Machine-learning estimates, not calculations

wurtzite BeO, first-neighbour pair formed by interstitial Li and Cl at a site normally held by O by ML-estimated HSE06 -> pair binding energy at total charge 0 2.13 eV
α-quartz SiO2, calcium substituting for silicon beside carbon at a silicon site by surrogate HSE06 -> fixed-charge binding energy (q = +2) 1.44 eV
monoclinic ZrO2 (P21/c), Ag on Zr's site next to interstitial O by ML-HSE06 -> binding energy of the pair in charge state 0 1.35 eV
4H-SiC, substitutional Au on the C site directly beside a single Te atom replacing C by estimated HSE06 -> binding energy (Fermi level at mid-gap) 1.27 eV
baddeleyite-type HfO2, nearest-neighbour pair of the N interstitial and an extra N atom between lattice sites by estimated HSE06 -> charge-conserving binding energy for N_i(-3) + N_i(-3) → N_i–N_i(-6) -1.05 eV
cubic In2O3, nearest-neighbor pair of the In vacancy and Ca at an In site by estimated HSE06 -> binding energy in the neutral charge state 1.42 eV
wurtzite AlN, Zn substituting for Al and a single Mn atom replacing Al side by side by ML-estimated HSE06 -> energy gain upon Mn_Al(+1) + Zn_Al(-1) → Mn_Al–Zn_Al(0) 0.71 eV
silicon, extra, interstitial Si atom beside a La atom occupying a Si site by ML-HSE06 -> association energy for La_Si(0) + Si_i(0) → La_Si–Si_i(0) 1.6 eV